Machine-learning estimates for real and hypothetical materials

Calculations on RbAlO$_{2}$ [Fd$\bar{3}$m] with ML-r²SCAN yield a vibrational Helmholtz free energy at 600 K of -72 meV atom⁻¹.

Calculations on C$_{18}$H$_{18}$ClNO [P$\bar{1}$] with ML-r²SCAN+rVV10 yield a vibrational Helmholtz free energy at 600 K of 141 meV atom⁻¹.

Calculations on ErGa2Sn2 [P-42m] with ML-r²SCAN yield a vibrational Helmholtz free energy at 600 K of -223 meV atom⁻¹.

With ML-r²SCAN+rVV10, we obtain for Cd$_{8}$In$_{2}$Ge$_{2}$Se$_{7}$S$_{4}$ [P2$_{1}$] a vibrational Helmholtz free energy at 600 K of -207 meV atom⁻¹.

Calculations on Ba2CaSbAs [Cmc21] with ML-r²SCAN+rVV10 yield a vibrational Helmholtz free energy at 600 K of -234 meV atom⁻¹.

Calculations on FeSbO$_{4}$ [R$\bar{3}$m] with ML-r²SCAN+U yield a vibrational Helmholtz free energy at 600 K of -27 meV atom⁻¹.

Calculations on SrLaAgSe2S [R3m] with ML-r²SCAN yield a vibrational Helmholtz free energy at 600 K of -206 meV atom⁻¹.

Calculations on NaBaP [P$\bar{6}$2m] with ML-r²SCAN+rVV10 yield a vibrational Helmholtz free energy at 600 K of -183 meV atom⁻¹.